## cubic lanthanum gallate in Pm-3m, lanthanum self-interstitial (La_i)
ML-r²SCAN with HSE06 band edges results
remark: further charges may be stable
transition level above valence band (+1/0): 4.28 eV

## rhombohedral Sr3Mg2Ni7 in R-3m
ML-DFT-r2SCAN results
plasma frequency: 2.65 eV

## TaW2N5 in C2/m, N migration by the vacancy mechanism, path: the easiest
ML-r²SCAN on a learned potential's paths results
migration barrier: 1.76 eV

## triclinic Ba3Ga2O6 in P1
ML-r²SCAN+rVV10 results
estimated band gap: 3.56 eV

## orthorhombic platinum(II) oxide in P212121
ML-DFT-r2SCAN results
hole mass: 1.10 m_e

## Co2InSi2 in Pbam
ML-DFT-r2SCAN results
plasma frequency: 3.35 eV

## Ge0.96875Si0.03125/Si0.46875Ge0.40625Sn0.125 heterostructure, strained to GaAs (001)
ML-HSE06 with spin–orbit coupling results
remark: this method failed a lab check
hole barrier from the first layer into the second: 0.16 eV

## P63/mmc Lu(0001) on P63mc ZnS(0001)A [4H polytype]
ML-r²SCAN+rVV10 results
remark: this method failed a lab check
work of separation: 2.70 J/m²

## monoclinic K3SrSi4Ge4 in P21
ML-DFT-r2SCAN results
plasma frequency: 1.86 eV

## Ge2Ga2Ti5O15 in C2/m, neutral O vacancy, O-rich
ML-DFT-r2SCAN results
formation energy: 4.36 eV

## hexagonal hafnium in P63/mmc, dilute Cu dopant
ML-DFT-r2SCAN results
heat of solution from its element: 0.66 eV

## SbW electrode on amorphous HfO2
ML-DFT-r2SCAN results
remark: a learned potential made the glass
unrelaxed work of separation: 0.25 J/m²